Estimated by a model fitted to DFT

We ran ML-HSE06 on a pair made of a Ta substitutional on W and a Zr substitutional on W (TaW–ZrW) in 2H-tungsten diselenide (#194) and found that its complex binding energy for Fermi energy at the conduction band edge (energy released on pairing) is -0.97 eV.

When a pair made of a C substitutional on O and Mn at an interstitial site ($\mathrm{C_{O}}$–$\mathrm{Mn_{i}}$) in bixbyite yttrium oxide is calculated with estimated HSE06, the complex binding energy for Fermi energy at the conduction band edge (energy released on pairing) is 0.17 eV.

When a pair made of a Sb substitutional on C and a vanadium substitutional on Si in 4H-silicon carbide is calculated with ML-predicted HSE06, the complex binding energy for Fermi energy at mid-gap (energy released on pairing) is 0.9 eV.

We ran ML-estimated HSE06 on Fe on In's site next to Na on In's site in CuAu-I ordered InGaAs2 (P-4m2) (an ordered alloy) and found that its complex binding energy for Fermi energy at mid-gap (energy released on pairing) is 0.07 eV.

When B on Hf's site next to Si on O's site in monoclinic HfO2 (P21/c) is calculated with surrogate HSE06, the complex binding energy for neutral pair from neutral constituents (energy released on pairing) is 5.07 eV.

When a pair made of a N substitutional on O and a Zn substitutional on Al (NO–ZnAl) in theta-alumina is calculated with ML-estimated HSE06, the complex binding energy for neutral pair from neutral constituents (energy released on pairing) is 1.3 eV.

When a pair made of a K substitutional on Ga and a Mg substitutional on Zn (KGa–MgZn) in InGaZnO$_{4}$ (IGZO) (#10) (an ordered alloy) is calculated with surrogate HSE06, the complex binding energy for neutral pair from neutral constituents (energy released on pairing) is 0.11 eV.

When a pair made of a Sb substitutional on Ga and an As vacancy (SbGa–VAs) in GaAs (gallium arsenide) is calculated with ML-predicted HSE06, the complex binding energy for $\mathrm{Sb_{Ga}}$[2+] + $\mathrm{V_{As}}$[−] ⇌ ($\mathrm{Sb_{Ga}}$-$\mathrm{V_{As}}$)[+] (energy released on pairing) is 1.49 eV.